ML-r²SCAN+rVV10 predicts that monoclinic BiPAu<sub>2</sub>S<sub>4</sub> (space group C2/m, no. 12) has a bulk modulus K of 35 GPa.